These notes report only estimates from a machine-learned model of what the named methods would give, not calculations or measurements. Some random noise has been added.

The entry for CaTiO₃(001) coated with Ga(010), with O at 1.57 monolayer coverage at the boundary (remark: not checked against measurements) records the surrogate r2SCAN relaxed interfacial work of separation as 1.12 J/m^2.
Question: For Cd(0001) bonded to CoSi(110) with a sheet density of 4.9e14 H atoms per cm² in between (remark: this method has passed no lab check, and failed one on pairs that react), what is the impurity-modified work of separation in surrogate r²SCAN+rVV10? Answer: 1.27 J/m^2.
For a defect pair of substitutional carbon on the arsenic site and interstitial molybdenum in gallium(III) arsenide, the surrogate HSE06 E$_{bind}$ (energy released on pairing) for neutral defects is about 1.0 eV.
For reference, the surrogate HSE06 pairing energy (positive = bound) for neutral pair from neutral constituents for Ag on Hf's site next to interstitial F in HfSiO4 (I41/amd) is 1.30 eV.
Our surrogate HSE06 estimate of the incremental binding energy (separate cluster and interstitial minus the combined complex, all neutral) for silicon (Si) containing the Cr interstitial attached to a single GaV defect is 2.8 eV.
Method: surrogate HSE06; property: binding energy for neutral pair from neutral constituents (> 0 is attractive); structure: the (Bi$_\text{Si}$–Mn$_\text{i}$) defect complex in zinc-blende Si$_{0.5}$Ge$_{0.5}$ (ordered alloy structure); value: about 0.26 eV.
If you need the relaxed work of separation (impurity left on the energetically preferred surface) for the Ag(001)/MgF₂(100) boundary decorated with B at an areal density of 2.4 nm^-2 (remark: not checked against measurements), surrogate r2SCAN gives about 0.12 J/m^2.
Using surrogate r²SCAN+rVV10, we find that the interfacial work of separation (both surfaces relaxed, impurity retained by the one that binds it more strongly) for the Cd(0001)/LiTaO₃(112̄0) interface after the addition of 1.1e15 atoms/cm² of C (remark: this method failed a lab check: a work of adhesion's change between two substrates) is about 0.2 J/m^2.
The surrogate r²SCAN+rVV10 functional places the relaxed work of separation for the Bi(0001)/V-terminated V₂AlC(0001) interface after the addition of H impurities at 2.6e14 cm⁻² (remark: this method has passed no lab check, and failed one on pairs that react) at 1.9 J/m^2.
Method: surrogate HSE06; property: full dissociation energy (cost of separating the cluster into a vacancy and individual dopants, all neutral); structure: the Be3MgV cluster in diamond-cubic Ge (Fd-3m); value: 2.6 eV.
Modelling an interstitial Zn atom at the buried interface of AuCu₃-covered Si(100) (remark: an idealized interface) with surrogate r2SCAN, one finds that the best-site segregation energy (interface minus semiconductor interior) is -1.52 eV.
Entry for a Bi dopant on a Cd site adjacent to an interstitial S atom (Bi_{Cd}–Sᵢ) in cadmium(II) telluride: surrogate HSE06 Eb (isolated defects minus complex) for neutral pair from neutral constituents = 1.6 eV.
